Learned estimates of DFT results for real and hypothetical materials (not calculations):

We ran ML-r²SCAN+rVV10 on CsRb3H4 (space group I4/mmm) and found that its electron band mass is 0.5 m_e.

We ran ML-r²SCAN+rVV10 on Ag1 Au4 Cl1 K4 O7 Tl7 (space group P-1) and found that its electron band mass is 0.9 m_e.